Surrogate-model predictions

ZrO2 (P42/nmc), argon diffusing interstitially, tetragonal, charge state 0 by ML-predicted DFT (r2SCAN) => migration barrier 1.29 eV
GaN, nitrogen–copper defect pair (N_i–Cu_Ga) by ML-hybrid DFT (HSE06) (remark: shallow levels aren't counted) => (+/2+) charge transition level below the CBM 2.89 eV
hexagonal La2O3, sulfur–phosphorus defect pair (S_O–P_La) by ML-predicted hybrid DFT (HSE06) => association energy (positive if bound) for P_La²⁺ + S_O⁴⁺ → (P_La–S_O)⁶⁺ 0.9 eV
rutile GeO2 (P42/mnm), C on O's site next to a vacancy of Ge by surrogate hybrid DFT (HSE06) => association energy (positive if bound) for C_O⁰ + V_Ge⁻ → (C_O–V_Ge)⁻ 5.31 eV